Surrogate-model predictions

Within ML-r2SCAN+rVV10, the tetragonal Cr5B3(101)/tetragonal CuGaS2(101) interface (remark: this method failed a lab check: work of separation) is found to have a work of separation of 2.98 J/m². Within ML-r2SCAN+rVV10, P42/mnm RuO2(100) on P31c Si3N4(10-10) (remark: this method failed a lab check: work of separation) is found to have a work of separation of 4.99 J/m². Within ML-r2SCAN+rVV10, the orthorhombic Ru2Si(100)/orthorhombic PdSi(101) interface is found to have a work of separation of 3.89 J/m². Within ML-r2SCAN+rVV10, the zinc blende-structured SiC(110)/CuZn(110) interface (remark: this method failed its lab check) is found to have a work of separation of 2.49 J/m². Fm-3m Cu(100) on Pm-3m ErMg(100) was studied in ML-r2SCAN+rVV10, where its work of separation equals 2.83 J/m². Within ML-r2SCAN+rVV10, the hexagonal LiPd(10-10)/cubic TaN(100) interface is found to have a work of separation of 2.23 J/m². Ibam Ba2ZnAs2(010) on P42/mnm MgSb2O6(001) was studied in ML-r2SCAN+rVV10, where its work of separation equals 2.17 J/m². Within ML-r2SCAN+rVV10, Pm-3m Ba3SnO(110) on Fm-3m NdTe(100) is found to have a work of separation of 0.59 J/m². Within ML-r2SCAN+rVV10, the tetragonal Hf2Ge(211)/hexagonal YGa2(11-20) interface is found to have a work of separation of 2.8 J/m². the orthorhombic SrNbO3(101)/orthorhombic OsP2(101) interface was studied in ML-r2SCAN+rVV10 (remark: this method failed a lab check: work of separation), where its work of separation equals 2.26 J/m². P6/mmm LaZn5(10-10) on Pbam Ti9Se2(010) was studied in ML-r2SCAN+rVV10, where its work of separation equals 2.03 J/m². the trigonal Te(10-10)/hexagonal CaIn2P2(0001) interface was studied in ML-r2SCAN+rVV10, where its work of separation equals 0.98 J/m². Within ML-r2SCAN+rVV10, the monoclinic SrSiO3(10-1)/monoclinic SrGeO3(10-1) interface is found to have a work of separation of 1.2 J/m². Within ML-r2SCAN+rVV10, Pnma PtSi(011) on Cmcm InVO4(010) (remark: this method failed a lab check: work of separation) is found to have a work of separation of 1.74 J/m². the cubic ScPd3(111)/rhombohedral Zr3O(0001) interface was studied in ML-r2SCAN+rVV10, where its work of separation equals 3.93 J/m². Within ML-r2SCAN+rVV10, P-3m1 Sb2Te(0001) on Fm-3m TiC(100) is found to have a work of separation of 0.66 J/m².